Calculated results with some random noise added

4H-CSi, interstitial calcium (Ca_i) diffusion, q = +2 by approximate r²SCAN => migration barrier within the (0 0 1) plane 2.65 eV
α-Al2O3 in R-3c, C on O's site next to Si on Al's site by approximate HSE06 => (−1/0) defect level above the top of the valence band 4.9 eV
wurtzite GaN in P63mc, Mg on Ga's site next to a vacancy of Ga by approximate HSE06 (remark: the host may rearrange around Mg_Ga–v_Ga(0); Mg_Ga–v_Ga can rearrange into a lower defect) => association energy (neutral defects, energy cost of separating the pair) 1.43 eV
monoclinic O2Zr, scandium–calcium complex (Sc_Zr–Ca_Zr) by approximate HSE06 (remark: the host may rearrange around Ca_Zr–Sc_Zr(0); the host may rearrange around Ca_Zr(0)) => association energy (neutral defects, energy cost of separating the pair) 1.14 eV
monoclinic HfO2 in P21/c, N on O's site next to Ti on Hf's site by approximate HSE06 => association energy (neutral defects, energy cost of separating the pair) 0.87 eV
HfZrO4 in Pc, Al on Hf's site next to a vacancy of O, an ordered alloy by approximate HSE06 => association energy ((Al_Hf–V_O)^-3 formed from Al_Hf^-1 + V_O^-2, energy cost of separating the pair) -0.31 eV
c-BN, carbon–carbon complex (C_N–C_N) by approximate HSE06 => association energy ((C_N–C_N)^-1 formed from C_N^-1 + C_N^0, energy cost of separating the pair) 0.55 eV